Values estimated by a neural network for real and hypothetical materials.

ML-r2SCAN meta-GGA predicts that SrTmInO4 (Pmc21) (remark: without LO-TO splitting) has a highest zone-center phonon of 640 cm-1.

ML-r2SCAN meta-GGA gives Bi2Mo2O9 (Pbcn) an electronic permittivity by r2SCAN of 5.6.